Predictions of a model fitted to DFT (not first-principles results):

* Au₅Pm₃ (Cmcm, orthorhombic), (110) surface plane: an ML model of the study of adsorption in HSE06 (starting from r2SCAN's structures) E_ads(S) from HSE06 -1.96 eV
* amorphous Hf₁₂Sb₃₃Te₅₅: ML-r2SCAN+rVV10 (remark: a learned potential made the glass) mass density 6.25 g/cm3
* BiClTe (P3m1, trigonal): ML-r2SCAN electronic contribution to the dielectric constant from r2SCAN 8.5
* Ti2Te (C2/m), (100) surface: ML-r2SCAN workfunction 3.91 eV
* CoNa₂O₄Te (Pc, monoclinic): ML-r2SCAN+U, with HSE06's ε∞ static εr 7.9
* Fe (110) bonded to MgTiO₃ (10−14): ML-r2SCAN+rVV10 with HSE06 band edges Ec − EF at the interface 1.04 eV
* amorphous Ge14Ga11Te75: ML-r2SCAN+rVV10 (remark: a learned potential made the glass) Young's modulus E 21.5 GPa
* O₄RaSrTi (P4/nmm, tetragonal): ML-HSE06 estimated band gap 3.51 eV
* amorphous 88.9ZrO₂·6.7Y₂O₃·4.4Nb₂O₅: ML-r2SCAN+rVV10 (remark: a learned potential made the glass) Young's modulus E 134 GPa
* amorphous Hf0.5Mg0.5O1.09N0.27 on 4H-SiC: ML-r2SCAN with hybrid band edges (remark: a learned potential made the glass; this method failed a lab check) conduction band offset (CBO, barrier for electrons) 0.32 eV
* In2GaAlSnTe4 (P21): ML-r2SCAN elastic shear modulus 16.8 GPa
* β-(AlₓIn₁₋ₓ)₂O₃ (x = 0.75)/β-AlₓIn₁₋ₓGaO₃ (x = 0.5) heterojunction, pseudomorphic on β-Al₀.₇₅Ga₁.₂₅O₃(010): an ML model of a dielectric-dependent hybrid+SOC (remark: this method failed a lab check) valence-band edge of β-Al₁.₅In₀.₅O₃ above that of β-Al₀.₅In₀.₅GaO₃ -0.46 eV
* Ta₃Al/a-Al₂O₃ gate stack: ML-r2SCAN (remark: a learned potential made the glass) unrelaxed interfacial separation energy per unit area 2.21 J/m²
* CaOSeSn (Cmcm, orthorhombic): ML-r2SCAN (remark: without LO-TO splitting) top zone-centre optical mode 560 cm-1
* Ni2In on AlSb(001): ML-r2SCAN with HSE06 band edges (remark: this method failed a lab check) Ec − EF at the interface 0.94 eV
* AsCdGeP (Cc, monoclinic), Zn substituting for Cd (ZnCd): ML-DD-RSH-CAM (remark: further charges may be stable) acceptor level (1−/0) above Ev 1.43 eV